The (100) surface of Er<sub>2</sub>ZnGe<sub>3</sub> (Fmmm) was studied in ML-RPBE, where its H adsorption energy (RPBE) equals -0.12 eV.
The (110) surface of Zn<sub>2</sub>BeSc (Fm-3m) was studied in an ML model of the study of adsorption in HSE06 (starting from r2SCAN's structures), where its HSE06 adsorption energy of HCOO equals -3.30 eV.
Within ML-r²SCAN, the (011) surface of LuCo<sub>3</sub>P<sub>2</sub> (Pmmn) is found to have an adsorption energy of NH<sub>3</sub> calculated with the r²SCAN functional of -1.29 eV.
The (11-1) surface of Hf<sub>2</sub>Th<sub>3</sub>Zr<sub>3</sub>BN<sub>6</sub> (Cm) was studied in ML-BEEF-vdW, on RPBE's structures, where its adsorption energy ΔE_H calculated with the BEEF-vdW functional equals -0.85 eV.
The (110) surface of MgCu<sub>2</sub>Si (Fm-3m) was studied in an ML model of the study of adsorption in HSE06 (starting from r2SCAN's structures), where its N adsorption energy (HSE06) equals 0.13 eV.
Within an ML model of the study of adsorption in HSE06+D4 (starting from r2SCAN's structures), the (131) surface of Ti<sub>5</sub>Al (Cmmm) is found to have an adsorption energy of nitrogen from HSE06 with the D4 dispersion correction of -3.57 eV.
Within an ML model of the study of adsorption in HSE06+D4 (starting from r2SCAN+rVV10's structures), the (001) surface of K<sub>2</sub>Mg<sub>2</sub>SbAs (P4mm) is found to have an E<sub>ads</sub> of CO (HSE06+D4) of -0.21 eV.
The (10-1) surface of MgSn<sub>3</sub>Se<sub>4</sub> (P2<sub>1</sub>) was studied in ML-RPBE, where its H adsorption energy (RPBE) equals 1.14 eV.
The (110) surface of C<sub>15</sub>H<sub>17</sub>IO<sub>3</sub> (P-1) was studied in an ML model of the study of adsorption in HSE06+D4 (starting from r2SCAN's structures), where its E<sub>ads</sub> of OH (HSE06+D4) equals 1.47 eV.
The (100) surface of Y<sub>4</sub>AsS<sub>3</sub> (I4/mmm) was studied in ML-RPBE, where its H adsorption energy (RPBE) equals 0.30 eV.
The (110) surface of RaMn<sub>2</sub>O<sub>3</sub> (Immm) was studied in an ML model of the study of adsorption in HSE06+D4 (starting from r2SCAN's structures), where its adsorption energy of hydrogen from HSE06 with the D4 dispersion correction equals 0.10 eV.
The (0001) surface of Ca3Ag8Sn (R3m) was studied in ML-RPBE, where its ΔE_COOH* (RPBE) equals -0.94 eV.
Within an ML model of the study of adsorption in HSE06+D4 (starting from r2SCAN's structures), the (100) surface of Mo<sub>2</sub>Zn<sub>3</sub>Ge (Fd-3m) is found to have an E<sub>ads</sub> of COOH (HSE06+D4) of -1.83 eV.
Within ML-RPBE, the (001) surface of Tl2Ag2US4 (C2/m) is found to have a Cl adsorption energy (RPBE) of -0.14 eV.
The (11-20) surface of Cs<sub>2</sub>MgAuAs (P6<sub>3</sub>/mmc) was studied in an ML model of the study of adsorption in HSE06 (starting from r2SCAN+rVV10's structures), where its S adsorption energy (HSE06) equals -1.30 eV.
Within ML-RPBE, the (011) surface of ordered BaSn<sub>1.5</sub>Ge<sub>1.5</sub> (P2<sub>1</sub>/m) is found to have a H adsorption energy (RPBE) of 0.05 eV.